Crystal & Functional & Result \\
\hline
ML HfSe2/Ni(111) interface & ML-r2SCAN+rVV10 & unrelaxed work of separation 1.13 J/m² \\
Nb(110) on top of ZnWO4(010) & ML-r2SCAN+rVV10 with HSE06 band edges & electron barrier 0.42 eV \\